# ML estimates for real and hypothetical materials

[ML-r2SCAN] LaSc5Sn5Ru in Ima2: plasma frequency ω_p = 1.76 eV
[ML-r²SCAN+rVV10] NbRuTe4 bilayer (remark: this method failed a lab check): energy per unit area required to separate the layers = 0.372 J m-2
[an ML model of a dielectric-dependent hybrid+SOC] BaZrO3–BaTi0.25Ge0.75O3 heterointerface, (001) orientation, at the in-plane lattice constant of PbZrO3 (remark: this method failed a lab check): electron barrier from BaZrO3 into BaTi0.25Ge0.75O3 = -2.09 eV
[ML-r2SCAN] Hf in P63/mmc, dilute F solute: heat of solution ΔH_sol from the pure element = -1.65 eV
[ML-HSE06] NaPrTe2 in Fd-3m, substitutional Y impurity at the Pr site (remark: further charges may be stable; 4f levels left out): (0/−) thermodynamic transition level above the valence band edge = 2.03 eV
[ML-r2SCAN] TbTiVN4 in P212121, (013) slab (remark: 4f levels left out): ionisation energy = 4.96 eV
[ML-r2SCAN] Sc5Sn3 contact to Ga2AsP(110): interface energy E_int = -0.74 J m-2
[ML-r2SCAN] Al8Ga10Sb11P7 in P-1: average lattice thermal conductivity κ_L at 300 K without isotope scattering (Boltzmann transport equation, r2SCAN) = 16.6 W/(m·K)
[ML-PBEsol] ScHf7Ta8C16 in P-1, (011) slab: workfunction = 3.46 eV
[ML-r²SCAN+rVV10] Cs11Th3UPb3Se17 in P21: hole effective mass m_p* = 5.4 m_0
[ML-r²SCAN with HSE06 band edges] Ru2Ge3 in Pbcn, substitutional Al impurity at the Ge site (remark: further charges may be stable): (0/−) thermodynamic transition level above the valence band edge = 0.00 eV
[ML-r²SCAN+rVV10] Be(0001)/MgO(110) (rock salt structure) (remark: this method failed a lab check): reversible work per unit area to separate the interface into two free surfaces = 1.88 J m-2
[ML-r2SCAN] CaAl9In2Sb7Te in R3m, temperature: 300: average lattice thermal conductivity κ_L at 300 K without isotope scattering (Boltzmann transport equation, r2SCAN) = 11.1 W/(m·K)
[ML-r²SCAN+rVV10] Ir(001)/CoSi2(110) (fluorite structure) (remark: this method failed a lab check): reversible work per unit area to separate the interface into two free surfaces = 5.26 J m-2
[ML-r²SCAN+rVV10 with HSE06 band edges] CdTe(110) grown on RbSmSe2(10-14) (remark: 4f levels left out): hole barrier from CdTe into RbSmSe2 = 0.42 eV
[ML-r2SCAN] melt-quenched amorphous Ge30In14S37Se19 (remark: a learned potential made the glass): static dielectric constant = 17.2